These calculated values have been blurred a little, so none is exact

At the approximate HSE06 level, the Hf–Nb complex (Hf_{Zr}–Nb_{Zr}) in baddeleyite (zirconium(IV) oxide) shows a complex binding energy for Hf_{Zr} (q = 0) + Nb_{Zr} (q = 0) ⇌ (Hf_{Zr}–Nb_{Zr}) (q = 0) (isolated defects minus complex) of -0.17 eV. At the approximate HSE06 level, the Lu–Sn complex (Lu_{Hf}–Sn_{Hf}) in baddeleyite-type hafnium(IV) oxide shows a complex binding energy for neutral defects (isolated defects minus complex) of 0.13 eV. At the approximate HSE06 level, Cl on O's site next to Zr on Al's site in α-Al2O3 (space group R-3c) shows a complex binding energy for p-type limit, E_F = E_v (isolated defects minus complex) of -0.14 eV.